Machine-learning estimates, not calculations

Q: What does ML-predicted HSE06 give for the nearest-neighbour configuration of the Ba-on-Al substitution and Co at an interstitial site in α-Al2O3 (space group R-3c) (remark: shallow levels aren't counted)?
A: The +2/+1 level, VBM-referenced is 1.57 eV.

Q: What does ML-HSE06 give for the V_Ti-Ni_i complex in tetragonal SrTiO3 (remark: shallow levels aren't counted)?
A: The energy of the +2/+1 transition above the valence band top is 1.09 eV.

Q: What does ML-predicted HSE06 give for substitutional Cl on the O sublattice next to a N atom occupying an O site in Cu2O (space group Pn-3m) (remark: shallow levels aren't counted)?
A: The (+1/0) level measured from the valence band maximum is 0.26 eV.

Q: What does surrogate HSE06 give for the Al_W-O_Se pair in bulk 2H-WSe2 (remark: shallow levels aren't counted)?
A: The -2/-3 level relative to the VBM is 1.04 eV.

Q: What does ML-predicted HSE06 give for the P_Zr substitutional defect and substitutional Ti on the Zr site side by side in monoclinic ZrO2 (remark: shallow levels aren't counted)?
A: The 0/-2 charge-state transition energy above the VBM is 4.27 eV.

Q: What does ML-HSE06 give for the Sn_Zn-Zn_i complex in wurtzite ZnO (remark: shallow levels aren't counted)?
A: The energy of the +4/+2 transition above the valence band top is 1.45 eV.

Task: estimate the ML-estimated HSE06 result for N in place of one O atom paired with Te at an O site in C-type Y2O3 (remark: shallow levels aren't counted).
Answer: transition level for +1/0 relative to the VBM 2.66 eV

Q: What does ML-HSE06 give for Ge occupying one Hf site adjacent to Ta on the Hf sublattice in HfZrO4 (space group Pc) (an ordered alloy) (remark: shallow levels aren't counted)?
A: The ε(+2/+1) above the valence band maximum is 0.48 eV.

Q: What does ML-predicted HSE06 give for the B_C-Pd_C pair in 4H-SiC (remark: shallow levels aren't counted)?
A: The E(-1/-2) − E_VBM is 2.5 eV.

Q: What does ML-HSE06 give for W on the Al sublattice directly beside a single Ga atom replacing Al in wurtzite AlN (remark: shallow levels aren't counted)?
A: The 0/-1 level, VBM-referenced is 4.87 eV.

Task: estimate the estimated HSE06 result for substitutional Ga on the P sublattice paired with Na replacing a Ga atom in zinc-blende GaP (remark: shallow levels aren't counted).
Answer: transition level for 0/-1 relative to the VBM 0.74 eV

Q: What does surrogate HSE06 give for a complex of manganese substituting for indium and selenium replacing a phosphorus atom in zinc-blende InP (remark: shallow levels aren't counted)?
A: The position of the +1/0 level above the VBM is 0.14 eV.

Q: What does surrogate HSE06 give for the Li_In-S_O complex in bixbyite In2O3 (space group Ia-3) (remark: shallow levels aren't counted)?
A: The thermodynamic +2/0 level above the valence band is 1.83 eV.

Q: What does ML-HSE06 give for a Mn atom at an interstitial site beside Li substituting for Hf in monoclinic HfO2 (space group P21/c) (remark: shallow levels aren't counted)?
A: The ε(0/-1) referenced to the valence band edge is 2.96 eV.

Task: estimate the surrogate HSE06 result for the nearest-neighbour pair of Li at an interstitial site and Re substituting for Ti in anatase TiO2 (space group I41/amd) (remark: shallow levels aren't counted).
Answer: transition level for +4/+3 relative to the VBM 2.62 eV

Q: What does ML-predicted HSE06 give for substitutional Fe on the La site directly beside a single Sr atom replacing La in A-type La2O3 (remark: shallow levels aren't counted)?
A: The +1/0 charge-state transition energy above the VBM is 0.72 eV.

Task: estimate the estimated HSE06 result for the F-on-O substitution and a single Cu interstitial on neighbouring sites in alpha-quartz SiO2 (space group P3221) (remark: shallow levels aren't counted).
Answer: thermodynamic charge transition level (+2/0) from the valence band 3.35 eV

Q: What does ML-estimated HSE06 give for a complex of the Sr-on-Si substitution and the F_i defect at nearest-neighbour separation in silicon (remark: shallow levels aren't counted)?
A: The location of ε(+2/+1) above the valence band edge is 0.05 eV.

Task: estimate the estimated HSE06 result for the 1NN complex of a single Zr atom replacing Ga with Si at a site normally held by O in InGaZnO4 (space group P2/m) (an ordered alloy) (remark: shallow levels aren't counted).
Answer: thermodynamic charge transition level (+5/+3) from the valence band 1.14 eV

Q: What does surrogate HSE give for a vanadium interstitial defect adjacent to a Na interstitial defect in GaAs (gallium monoarsenide) (remark: shallow levels aren't counted)?
A: The charge-state transition level (3+/2+) referenced to the VBM is 0.09 eV.

Task: estimate the ML-HSE06 result for a vacant Ge site next to interstitial Li in tetragonal GeO2 (remark: shallow levels aren't counted).
Answer: transition level for +1/0 relative to the VBM 1.06 eV

Q: What does ML-estimated HSE06 give for the nearest-neighbour configuration of one Cl atom in place of a host O atom and one In atom in place of a host Be atom in bromellite (BeO) (remark: shallow levels aren't counted)?
A: The thermodynamic charge transition level (0/-1) from the valence band is 8.28 eV.

Q: What does ML-predicted HSE06 give for a single Zr vacancy and a vacancy on the Si sublattice on neighbouring sites in zircon-type ZrSiO4 (remark: shallow levels aren't counted)?
A: The +1/0 level, VBM-referenced is 0.93 eV.

Q: What does ML-HSE06 give for Ag replacing a Zn atom paired with Lu on the Zn site in sphalerite (ZnS) (remark: shallow levels aren't counted)?
A: The transition level above valence band (+1/0) is 0.27 eV.

Q: What does ML-HSE06 give for Re on the Sc site paired with a vacancy on the O site in cubic Sc2O3 (space group Ia-3) (remark: shallow levels aren't counted)?
A: The +4/+3 charge-state transition energy above the VBM is 2.4 eV.

Q: What does ML-predicted HSE06 give for a Nb_Si substitution beside Hf replacing a Si atom in beta-Si3N4 (remark: shallow levels aren't counted)?
A: The (0/-1) level measured from the valence band maximum is 3.91 eV.

Q: What does ML-HSE06 give for the 1NN complex of As occupying one Ga site with the Zn_Ga substitutional defect in wurtzite GaN (space group P63mc) (remark: shallow levels aren't counted)?
A: The E(+1/-1) − E_VBM is 2.96 eV.

Q: What does ML-HSE06 give for a Mn_i interstitial beside sulfur replacing a germanium atom in diamond-cubic Ge (space group Fd-3m) (remark: shallow levels aren't counted)?
A: The transition level above valence band (+1/0) is 0.72 eV.

Task: estimate the surrogate HSE06 result for the first-neighbour pair formed by substitutional Ag on the B site and Br occupying one N site in h-BN (space group P63/mmc) (remark: shallow levels aren't counted).
Answer: 0/-1 charge-state transition energy above the VBM 3.84 eV

Task: estimate the ML-estimated HSE06 result for a vacancy on the Sn sublattice next to the Mo-on-Sn substitution in rutile SnO2 (remark: shallow levels aren't counted).
Answer: transition level above valence band (+1/-1) 1.7 eV

Task: estimate the surrogate HSE06 result for the Zn vacancy as a nearest neighbour of the Se interstitial in zinc-blende ZnSe (space group F-43m) (remark: shallow levels aren't counted).
Answer: energy of the 0/-1 transition above the valence band top 1.24 eV